Estimated by a model fitted to DFT

| Crystal | Case | Method | Remark | E$_{c}$ − ε(3−/4−) [eV] |
|---|---|---|---|---|
| ferroelectric orthorhombic HfO$_{2}$ | carbon-cobalt pair (C$_{\mathrm{i}}$–Co$_{\mathrm{i}}$) | estimated HSE06 | shallow levels aren't counted | 0 |